Estimates, from a fitted model

# ML-estimated total thermal conductivity [W/(m K)]
CaY2S3.8Te0.2, 2.1
In1.7Bi0.3O3, 3.1
Sc3Al5O12, 11
DyTeO4Cl, 3.1
NaAlSi2.7Ge0.3O8, 2.2
Pt0.6Pd0.4Se2, 4.4
CsTl2I3, 0.28
La6AlSbSe3S9, 0.78
BeAl1.99Cr0.01O4, 31
BaBe2As2, 4.2
monoclinic O6Se4.8Te1.2 (P21/c), 1.5
Cs9O6S3I, 0.55
ErNAs0.05Ge0.96, 13
NbCu3S3.8O0.2, 3.3
TiGa2, 27
AuSbSe4, 1.3
TiSnIr, 9
CuTiSeCl2, 1.3
Ge2O, 9
YTa2TlO8, 2.0
Al0.2Ga0.8Sb, 13
Ho3Fe5O12, 5.4
TeSe2, 1.6
Hf3Fe3TcCl22, 1.1
orthorhombic Sr3In2P4 (Pnnm), 2.1
VCu3Se10, 1.2
CoIO, 4.3
trigonal Ge0.83Si0.17O2 (P3121), 5.9
C0.85Ir0.15, 46
orthorhombic NaBiSO4F2 (Pna21), 1.0
orthorhombic TbAlS3 (Pnma), 1.4
SbPS3, 1.3